## tungsten monoboride (110)–osmium(0001) interface
ML-r2SCAN+rVV10 results
remark: this method failed a lab check
interfacial cleavage energy: 4.79 J m-2

## Co2CrNi3P7 [P42/mmc, #131]
ML-DFT-r2SCAN results
formation enthalpy: -0.42 eV per atom

## F3OW [P212121, #19]
ML-r2SCAN+U results
me*: 2.57 m_0

## Cu5Pt [C2/m, #12]
ML-DFT-r2SCAN results
shear modulus G: 59 GPa

## FeGaN2 [P2/m, #10]
ML-DFT-r2SCAN results
shear modulus G: 72 GPa

## (0 1 0) Na4SSe4W surface [Cc, #9], from the bulk band edges
ML-DFT-HSE06 results
ionization potential (IP): 5.26 eV

## amorphous Zr10Se84Y6
ML-r2SCAN+rVV10 results
remark: a learned potential made the glass
ΔEf: -0.39 eV per atom

## orthorhombic neodymium(III) sulfide (101) covered by NaCl-type terbium arsenide (100)
ML-r2SCAN+rVV10 with HSE06 band edges results
remark: this method failed a lab check; 4f levels left out
electron Schottky barrier: 0.19 eV

## ZrGa2 in contact with gallium phosphide (100)
ML-DFT-r2SCAN results
interface energy E_int: 0.73 J m-2

## F5GaSr [I4/m, #87]
ML-DFT-r2SCAN results
static k value: 7.9

## Ba3HfMo2O9 [C2, #5]
ML-r2SCAN+U and HSE06 results
ε_inf: 5.76

## (1 0 3) CaGaInSe4 surface [I-4, #82]
ML-r2SCAN+rVV10 results
γ_surf: 0.51 J m-2

## Ba5Ti4TaO15 [Cmmm]
ML-r2SCAN+U results
plasma energy ħω_p: 1.73 eV

## La3Tl [Pm-3m, #221]
ML-DFT-r2SCAN results
plasma energy ħω_p: 3.56 eV

## KCoPt2O6 [P-31m]
ML-r2SCAN+U results
me*: 4.4 m_0

## (1 0 0) GaNi3 surface [Pmmn, #59]
ML-DFT-r2SCAN results
electron work function: 4.88 eV

## B4Ni6Sc [I-42m, #121]
ML-DFT-r2SCAN results
bulk modulus: 226 GPa

## amorphous Sm0.6Co0.4O1.09N0.27 on 4H-SiC
ML-r2SCAN with hybrid band edges results
remark: a learned potential made the glass; this method failed a lab check; 4f levels left out
conduction band offset (CBO, Sm0.6Co0.4O1.09N0.27 relative to 4H-SiC): -0.17 eV

## (2 1 0) Ba2CdTe3 surface [Pnma, #62], from the bulk band edges
ML-DFT-r2SCAN results
ionization potential (IP): 4.60 eV

## (0 1 2) BaCu2Fe surface [Pmmn, #59]
ML-DFT-r2SCAN results
electron work function: 2.89 eV

## interface between a-Ti0.8Nd0.2O1.9 and germanium
ML-r2SCAN with hybrid band edges results
remark: a learned potential made the glass; this method failed a lab check; 4f levels left out
conduction band offset (CBO, Ti0.8Nd0.2O1.9 relative to Ge): 1.42 eV

## La2Sb4Sn4Zn [I-4m2, #119]
ML-DFT-r2SCAN results
plasma energy ħω_p: 3.65 eV

## At2H3IOZn [P21/c, #14]
ML-DFT-HSE06 results
ε_inf: 3.93

## LaGa0.5Y0.5O3/AgTa0.25Nb0.75O3 on KTa0.25Sb0.75O3(001)
an ML model of a dielectric-dependent hybrid + SOC results
remark: this method failed a lab check
valence band offset ΔEv (positive if lower in AgTa0.25Nb0.75O3): -0.81 eV

## MoRu3As2 [Pmc21], (010) surface
ML-DFT-r2SCAN results
electron work function: 4.63 eV

## PtSn on 6H-SiC(000-1)
ML-DFT-r2SCAN results
interface energy E_int: 1.33 J m-2

## tetragonal tin dioxide (110) covered by cubic sodium chloride (100)
ML-r2SCAN+rVV10 with HSE06 band edges results
valence band offset ΔEv (positive if lower in SnO2): 0.04 eV

## Ir3Pd18Se3Tm2Zr4 [Amm2, #38], Ir_Se + Se_Ir antisite pair, charge: 0
ML-DFT-r2SCAN results
close anti-site pair energy: 1.44 eV

## bilayer OS
ML-r2SCAN+rVV10 results
remark: this method failed a lab check
reversible work of separation per unit interface area: 0.230 J m-2

## Lu2SnCl2 [R-3m], (0001) surface
ML-r2SCAN+rVV10 results
γ_surf: 0.12 J m-2

## bilayer of Mn(OH)2
ML-r2SCAN+rVV10 results
remark: this method failed a lab check
reversible work of separation per unit interface area: 0.568 J m-2

## Ta6PdIr5 [Immm]
ML-DFT-r2SCAN results
plasma energy ħω_p: 6.43 eV